Rough figures, taken from calculations and perturbed at random

baddeleyite-type HfO$_2$, nearest-neighbor Ba$_{\mathrm{Hf}}$–La$_{\mathrm{Hf}}$ pair by approximate DFT-HSE06 (remark: the host may rearrange around Ba_Hf–La_Hf(-1)) => charge-state transition level (-/3-) referenced to the VBM 1.99 eV